# Learned estimates of DFT results for possibly hypothetical materials (not first-principles results)

[an ML model of a dielectric-dependent hybrid + spin-orbit coupling] La0.5Y0.5Al0.5Sc0.5O3/BiAlO3 on NdGaO3(001) (remark: this method failed a lab check): valence band offset ΔE_v (positive if lower in BiAlO3) = -0.83 eV
[an ML model of a dielectric-dependent hybrid + spin-orbit coupling] PbTiO3–Pb0.5Ba0.5TiO3 heterointerface (substrate: AgTaO3(001)) (remark: this method failed a lab check): valence band offset ΔE_v (positive if lower in Ba0.5Pb0.5TiO3) = 0.15 eV